{"formula": "F6 Fr2 Sb1 Tl1", "sg": "Fm3̄m", "xc": "ML-DFT (r2SCAN)", "estimated least direct gap [eV]": 2.97}
{"formula": "As3 Ga5 S3", "sg": "Pmm2", "xc": "ML-hybrid DFT (HSE06)", "estimated least direct gap [eV]": 1.78}